Estimated by a model fitted to DFT

compound	method	remark	work of separation [J/m²]
P6/mmm YCo5(10-10) on Pbca HfO2(010)	ML-r2SCAN+rVV10	this method failed a lab check: work of separation	1.76
YSe(100)/SrP(10-10) junction	ML-r2SCAN+rVV10	this method failed a lab check: work of separation	1.08
P63/m Ti3Se4(11-20) on I4/mmm ZrH2(101)	ML-r2SCAN+rVV10	-	1.05
P42/mmc PtS(110) on Pmn21 Cu2ZnSiS4(010)	ML-r2SCAN+rVV10	-	0.7